Within ML-r²SCAN+rVV10, BaO(100) deposited on Nb2B(101) (I4/mcm) (remark: this method failed a lab check) is found to have a work of separation of 1.75 J/m².